# Machine-learning estimates

## amorphous Sb30Se70
an ML model of a learned potential results
mass density: 5.1 g cm⁻³

## amorphous Ge18Si24Ga19Se39
an ML model of a learned potential results
mass density: 4.3 g cm⁻³

## non-crystalline silicon aluminum yttrium oxynitride (Al/(Si+Al+Y) = 0.36, Y/(Si+Al+Y) = 0.21, N/(N+O) = 0.22)
an ML model of a learned potential results
mass density: 3.3 g cm⁻³

## non-crystalline Si0.37Se0.63
an ML model of a learned potential results
mass density: 3.0 g cm⁻³

## non-crystalline silicon scandium tantalum aluminum oxynitride (Sc/(Si+Sc+Ta+Al) = 0.33, Ta/(Si+Sc+Ta+Al) = 0.22, Al/(Si+Sc+Ta+Al) = 0.07, N/(N+O) = 0.23)
an ML model of a learned potential results
mass density: 4.4 g cm⁻³

## amorphous Ge15As12Se73
an ML model of a learned potential results
mass density: 4.0 g cm⁻³

## non-crystalline Mg0.54Si0.36Ta0.1O1.51
an ML model of a learned potential results
mass density: 3.5 g cm⁻³

## amorphous Sb17Si10Se73
an ML model of a learned potential results
mass density: 4.4 g cm⁻³